# ML estimates (not calculations)

When AlBa3N3 (space group P21/c) is calculated with ML-DFT (r2SCAN), the average lattice thermal conductivity κL at 300 K without isotope scattering (Boltzmann transport equation, r2SCAN) is 1.41 W/mK.
When Cu5Pd7(0 0 1) surface (space group C2/m) is calculated with ML-DFT (r2SCAN), the surface energy per unit area is 1.63 J/m².
When a-SiScOxNy (Si:Sc = 62:38, O:N = 65:35) is calculated with ML-DFT (r2SCAN) (remark: a learned potential made the glass), the energy of formation (E_form) is -2.48 eV atom⁻¹.
When N2H6Cs2F8 (space group P-1) is calculated with ML-r²SCAN+rVV10, the predicted electronic band gap is 5.48 eV.
We ran ML-r²SCAN+rVV10 on a-Hf0.82Zr0.09Ta0.06La0.03O2.015 (remark: a learned potential made the glass) and found that its mass per unit volume is 8.98 g/cc.
When HgTlPS4(1 1 -1) surface (space group P21/m) (from the bulk band edges) is calculated with ML-r²SCAN+rVV10, the ionization energy is 5.92 eV.
When the PdSn4/GaN(10-10) interface is calculated with ML-DFT (r2SCAN), the interface energy is 1.31 J/m².
When amorphous SiO2/HfO2 with a mixed-oxide dipole layer (75% La, 25% Sc) is calculated with ML-DFT (r2SCAN) (remark: a learned potential made the glass; this method failed a lab check; the HfO2 is largely crystalline), the ΔVT is -0.540 V.
When Ga2GeTe (space group I-42d) is calculated with ML-r²SCANh (remark: without LO-TO splitting), the maximum zone-center phonon frequency (no LO-TO splitting) is 287 1/cm.
We ran ML-r²SCAN+rVV10 on a-Ta0.51Al0.33Si0.16O2.09 (remark: a learned potential made the glass) and found that its mass per unit volume is 5.58 g/cc.
We ran ML-DFT (r2SCAN) on Ga3Nb2MgLa9O24 (space group Cmc21) (calculated at 300 K) and found that its lattice thermal conductivity without isotope scattering is 1.87 W/mK.
We ran ML-DFT (r2SCAN) on IrBiRa2O6 (space group Fmm2) and found that its shear modulus μ is 43.7 GPa.
We ran ML-r²SCAN+rVV10 with HSE06 band edges on Immm Ti3B4(001) on P-3m1 CaCd2P2(0001) (remark: this method failed a lab check) and found that its Schottky barrier Φn is 0.39 eV.
When a-Si–N (93 at.% Si and 7 at.% N, 2.424 g/cc) is calculated with ML-DFT (r2SCAN) (remark: a learned potential made the glass), the static dielectric constant is 17.3.
When a Mo3Si gate on HfO2 is calculated with ML-DFT (r2SCAN) (remark: a learned potential made the glass; this method failed a lab check), the effective work function of the metal on the dielectric is 3.90 eV.
When ThAl2SrO6(1 0 0) surface (space group Fm-3m) is calculated with ML-DFT (r2SCAN), the ionization energy is 4.87 eV.
When KPd4CdB2 (space group I-42m) is calculated with ML-DFT (r2SCAN), the shear modulus μ is 25.3 GPa.
When a neutral Te vacancy in Bi2Li2Te5 (space group P-3m1) (Te-rich) is calculated with ML-r²SCAN+rVV10, the formation enthalpy is 0.49 eV.
When Rh2Pt3Sn15V60 (space group P-1) is calculated with ML-DFT (r2SCAN), the shear modulus μ is 72 GPa.
We ran ML-DFT (r2SCAN) on Nb3IrS6 (space group P6322) and found that its mean linear CTE at 300 K is 7.6 ppm/K.
When SnGaSr2 (space group Fm-3m) is calculated with ML-hybrid DFT (HSE06), the predicted electronic band gap is 0.00 eV.
We ran ML-DFT (r2SCAN) on GaIrCu2 (space group P4/mmm) and found that its E_f is -0.20 eV atom⁻¹.
When In0.75Ga0.25As/InAs0.3125P0.6875 on a (001) InP0.9375Sb0.0625 substrate is calculated with ML-HSE06 with spin–orbit coupling (remark: this method failed a lab check), the ΔEc (second layer relative to the first layer) is 0.28 eV.
We ran ML-DFT (PBEsol) on Pd2Sn2TiHf (space group F-43m) and found that its predicted electronic band gap is 0.31 eV.
We ran ML-r²SCAN+rVV10 on Ag2Li2SiS4 (space group C2/c) and found that its bulk modulus B is 46.2 GPa.
When cubic PbTe(110) on a rhombohedral MgAl2Se4(0001) substrate is calculated with ML-r²SCAN+rVV10 with HSE06 band edges, the ΔEv (film relative to the substrate) is 0.63 eV.
We ran ML-DFT (r2SCAN) on CrAgCaF6 (space group P21) and found that its E_f is -3.03 eV atom⁻¹.
When Sn4Os3O14 (space group Pmn21) is calculated with ML-DFT (r2SCAN), the E_f is -1.49 eV atom⁻¹.
When SrZrO3/SrZr0.5Ge0.5O3 on a (001) KTaO3 substrate is calculated with an ML model of a dielectric-dependent hybrid with spin–orbit coupling (remark: this method failed a lab check), the ΔEc (second layer relative to the first layer) is 0.75 eV.
We ran ML-HSE06 with spin–orbit coupling on Si0.8125Ge0.1875/Si0.90625Ge0.09375 on a (001) Si0.875Ge0.125 substrate (remark: this method failed a lab check) and found that its ΔEv (first layer relative to the second layer) is 0.08 eV.
We ran an ML model of a learned potential on amorphous Si49La42Sc9 oxynitride with 20% N and found that its density (d) is 4.56 g/cc.
We ran ML-r²SCAN+rVV10 with HSE06 band edges on monolayer MoSe2 on Pt3Sn(111) (remark: this method failed a lab check) and found that its Schottky barrier Φn is 0.82 eV.